MoYO5 in Cm
functional: ML-r²SCAN+rVV10
remark: without LO-TO splitting
top zone-centre optical mode: 1025 cm^-1

ScVZn3Co5 in Cm
functional: ML-DFT (r2SCAN)
remark: without LO-TO splitting
top zone-centre optical mode: 314 cm^-1

Cu2NdLiO4 in P2
functional: ML-DFT (r2SCAN)
CBM effective mass: 1.47 mₑ

rhombohedral RbTmS2(0001) with a fluorite-type NiSi2(111) overlayer
functional: ML-r²SCAN+rVV10 with HSE06 band edges
remark: this method failed a lab check; 4f levels left out
Ec − EF at the interface: 2.98 eV

TaTi2Ba3O9 in P-3m1, Ti_Ba + Ba_Ti antisite pair, charge: 0
functional: ML-r²SCAN+U
close anti-site pair energy: 5.38 eV

R-3c CaCO3(10-14) on P63mc BeO(10-10)
functional: ML-r²SCAN+rVV10
remark: this method failed a lab check
ideal work of separation: 0.95 J/m^2

In2Ge4Se7 in R-3m
functional: ML-hybrid DFT (HSE06)
predicted E_gap: 0.37 eV

SnHfO4(001) surface in Pban
functional: ML-DFT (r2SCAN)
IP: 7.33 eV

La2Y2Si2S3O7 in P21
functional: ML-DFT (r2SCAN)
CBM effective mass: 3.0 mₑ

C7H9CuIFe in C2/c
functional: ML-hybrid DFT (HSE06)
predicted E_gap: 3.01 eV

technetium in copper at 450 K
functional: ML-DFT (r2SCAN)
Gibbs energy of GB segregation: -0.30 eV

Ag(111) on Si-ended CoSi(111) (FeSi structure)
functional: ML-r²SCAN+rVV10
remark: this method failed a lab check
ideal work of separation: 2.30 J/m^2